Approximate values from a learned model for materials that may not exist

compound  space group  case  method  result
hexagonal La10IrAl3  P63/mmc  neutral Ir monovacancy (V_Ir), Ir-rich chemical potentials  ML-r2SCAN meta-GGA  unrelaxed formation energy 2.87 eV
triclinic Cs5Na2Lu2Tl3I12Br8  P-1  -  ML-r2SCAN+rVV10 shifted to the HSE06 gap  direct absorption at 589 nm 2.8 per μm